Estimated by a model fitted to DFT

P6322 Ni3N(10-11) on R-3m Bi(01-12); ML-predicted r2SCAN+rVV10; work of separation: 2.52 J/m²
Ba(110) deposited on rock salt-type TaN(001); ML-predicted r2SCAN+rVV10 (remark: this method has passed no lab check, and failed one on pairs that react); work of separation: 1.18 J/m²
YRh2(111) on Ag(100); ML-predicted r2SCAN+rVV10; work of separation: 2.42 J/m²
Li(100) on TaSi2(10-10); ML-predicted r2SCAN+rVV10; work of separation: 2.07 J/m²
ZrNi3(0001) on TaB2(0001); ML-predicted r2SCAN+rVV10; work of separation: 4.82 J/m²
Sr(001) on PbWO4(001) (scheelite structure); ML-predicted r2SCAN+rVV10 (remark: this method failed a lab check: a work of adhesion's change between two substrates); work of separation: 1.09 J/m²
TiSi2(010) (Cmcm) on CaGa2As2(10-14); ML-predicted r2SCAN+rVV10 (remark: this method failed a lab check: work of separation); work of separation: 1.68 J/m²
Im-3m W(111) on Im-3m Li(110); ML-predicted r2SCAN+rVV10; work of separation: 2.5 J/m²
SrSnO3(010) on KZnF3(100); ML-predicted r2SCAN+rVV10; work of separation: 2.11 J/m²
HoHg(110) on AlSb(110); ML-predicted r2SCAN+rVV10 (remark: this method failed a lab check: work of separation); work of separation: 1.63 J/m²
Pb(111) deposited on NiSi(210); ML-predicted r2SCAN+rVV10 (remark: this method has passed no lab check, and failed one on pairs that react); work of separation: 1.58 J/m²
Ru(10-11) on ZrPtGe(001); ML-predicted r2SCAN+rVV10; work of separation: 4.39 J/m²
Hf(0001) on hexagonal CdSe(0001)A; ML-predicted r2SCAN+rVV10 (remark: this method failed a lab check: work of separation); work of separation: 2.56 J/m²
P63/mcm Nb5N6(10-10) on Pm-3n Nb3Ge(100); ML-predicted r2SCAN+rVV10; work of separation: 4.59 J/m²
Nb2AlC(10-10) on FePt(001); ML-predicted r2SCAN+rVV10; work of separation: 2.95 J/m²
KZnF3(110) on KMgH3(110); ML-predicted r2SCAN+rVV10; work of separation: 1.96 J/m²
Pm-3m SrHg(111) on P63/mmc Mo2GaC(0001); ML-predicted r2SCAN+rVV10; work of separation: 2.3 J/m²
wurtzite CuI(11-20) on TiS3(001); ML-predicted r2SCAN+rVV10; work of separation: 0.21 J/m²
PdCu3(100) on ScSe(100); ML-predicted r2SCAN+rVV10; work of separation: 1.99 J/m²
NbAs(001) on hexagonal C(0001); ML-predicted r2SCAN+rVV10; work of separation: 1.39 J/m²
I4/mmm Gd2BiO2(101) on Pm-3m TbMg(110); ML-predicted r2SCAN+rVV10; work of separation: 1.34 J/m²
Pm-3m PrHg(110) on P63mc MoN(10-10); ML-predicted r2SCAN+rVV10; work of separation: 2.85 J/m²
NbIr(110) on Ti3AlN(110); ML-predicted r2SCAN+rVV10; work of separation: 5.01 J/m²
P41212 TeO2(100) on Fmmm Cs2P3(100); ML-predicted r2SCAN+rVV10; work of separation: 0.52 J/m²